Estimates, from a fitted model

ML-estimated band gap E_g [electron-volts]:
PdBr₄: 1.15
Zn₂CaSb₄Be₃: 0.36
Ru₆H₂S₁₃: 0.96
Mo₃BiVGd₂S₁₃: 0.91
BaKF₃: 10.03
In₀.₉₃Ga₀.₂As₀.₀₇P₀.₈: 1.18
H₈O₂SeS₂Cl₂N₄: 3.96
AlSe: 2.32
Fe₂Te₃O₉: 2.50
La₀.₉₆Co₀.₀₁Fe₀.₉₉O₃: 2.08
Ba2SiO2S2: 4.51
BaCu₂Ge₀.₅Sn₀.₅Se₄: 1.63
Li2VAgS4: 1.69
Y₂BaS₄: 2.95
As1.6P0.4O3: 4.41
PtTaRbO₅: 2.32